Estimated by a model fitted to DFT

The Al_Mo-Co_i complex in bulk 2H-MoS2 was studied in ML-HSE06 (remark: shallow levels aren't counted), where its 0/-1 ionization level above the VBM equals 0.11 eV. Within estimated HSE06, the F_Ge substitutional defect and the As_Si substitutional defect side by side in SiGe, ordered as zinc blende (the real alloy is random) (remark: shallow levels aren't counted) is found to have an energy of the +2/0 transition above the valence band top of 0.42 eV. Fluorine on the oxygen site paired with a Cl_i interstitial in hexagonal La2O3 was studied in ML-HSE06 (remark: shallow levels aren't counted), where its transition level above valence band (+3/+2) equals 0.19 eV. One S atom in place of a host C atom directly beside the Mg_C substitutional defect in 4H-SiC (space group P63mc) was studied in ML-HSE06 (remark: shallow levels aren't counted), where its transition level for +2/+1 relative to the VBM equals 0.84 eV. Within ML-HSE06, Li on Hf's site next to interstitial F in polar orthorhombic HfO2 (remark: shallow levels aren't counted) is found to have a -2/-4 level, VBM-referenced of 2.33 eV. A Zn_Ge substitution beside gallium on the germanium site in diamond-cubic Ge was studied in surrogate HSE06 (remark: shallow levels aren't counted), where its -1/-2 charge-state transition energy above the VBM equals 0.27 eV. Within ML-HSE06, the Al_Zn-N_O complex in wurtzite ZnO (remark: shallow levels aren't counted) is found to have a position of the +1/0 level above the VBM of 0.57 eV. Within surrogate HSE06, a nearest-neighbor pair of a nitrogen interstitial and the oxygen vacancy in monoclinic ZrO2 (remark: shallow levels aren't counted) is found to have a ε(-1/-2) above the valence band maximum of 4.92 eV. Fe on Al's site next to Ge on Al's site in wurtzite AlN was studied in estimated HSE06 (remark: shallow levels aren't counted), where its ε(+1/0) referenced to the valence band edge equals 2.77 eV. The K_Al-Sn_Al complex in α-Al2O3 was studied in ML-predicted HSE06 (remark: shallow levels aren't counted), where its position of the -1/-3 level above the VBM equals 6.54 eV. Ta on Ce's site next to interstitial Li in ceria (CeO2) (space group Fm-3m) was studied in ML-HSE06 (remark: shallow levels aren't counted), where its ε(+1/0) − E_V equals 3.28 eV. The Mg_Ga substitutional defect as a nearest neighbour of a single Ni interstitial in CuAu-I ordered InGaAs2 (space group P-4m2) (an ordered alloy) was studied in estimated HSE06 (remark: shallow levels aren't counted), where its E(+1/0) − E_VBM equals 0.36 eV. An extra, interstitial K atom beside a Fe interstitial in c-Si was studied in ML-estimated HSE06 (remark: shallow levels aren't counted), where its +2/+1 level relative to the VBM equals 0.35 eV. Hafnium on the silicon site next to selenium substituting for oxygen in alpha-quartz SiO2 (space group P3221) was studied in estimated HSE06 (remark: shallow levels aren't counted), where its ε(0/-1) referenced to the valence band edge equals 7.21 eV. Substitutional Te on the O sublattice next to a Na_i interstitial in bixbyite Y2O3 was studied in ML-predicted HSE06 (remark: shallow levels aren't counted), where its +5/+3 ionization level above the VBM equals 0.44 eV. Within ML-estimated HSE06, a nearest-neighbor pair of an yttrium atom occupying a germanium site and substitutional carbon on the oxygen sublattice in rutile GeO2 (remark: shallow levels aren't counted) is found to have a ε(+3/+1) above the valence band maximum of 1.9 eV. The O_N-Li_i complex in α-GaN was studied in ML-estimated HSE06 (remark: shallow levels aren't counted), where its location of ε(+2/0) above the valence band edge equals 3.09 eV. Within ML-HSE06, the K_Hf-Ta_Si pair in hafnon (HfSiO4) (remark: shallow levels aren't counted) is found to have a transition level for -3/-4 relative to the VBM of 6.7 eV. Within estimated HSE06, sulfur substituting for oxygen neighboring a vanadium interstitial defect in beta-Ga2O3 (space group C2/m, #12) (remark: shallow levels aren't counted) is found to have a charge-state transition level (+/0) referenced to the VBM of 3.9 eV. Within ML-estimated HSE06, a complex of Sn at a site normally held by Ga and Cl on the As sublattice at nearest-neighbour separation in zinc-blende GaAs (remark: shallow levels aren't counted) is found to have a thermodynamic charge transition level (+2/+1) from the valence band of 0.31 eV. A nearest-neighbor pair of Li at a Zn site and Fe on the In site in InGaZnO4 (space group P2/m) (an ordered alloy) was studied in ML-HSE06 (remark: shallow levels aren't counted), where its ε(+1/0) above the valence band maximum equals 0.34 eV. One Fe atom in place of a host Zr atom with the Ba-on-Hf substitution as its nearest neighbour in HfZrO4 (space group Pc) (an ordered alloy) was studied in ML-estimated HSE06 (remark: shallow levels aren't counted), where its -1/-2 charge-state transition energy above the VBM equals 1.87 eV. Within ML-estimated HSE06, La on Al's site next to a vacancy of O in rhombohedral LaAlO3 (remark: shallow levels aren't counted) is found to have a +2/+1 level relative to the VBM of 3.58 eV. Within ML-HSE06, a nearest-neighbor pair of Mg substituting for Ti and Ca substituting for Ti in tetragonal SrTiO3 (space group I4/mcm) (remark: shallow levels aren't counted) is found to have a location of ε(-2/-4) above the valence band edge of 1.07 eV.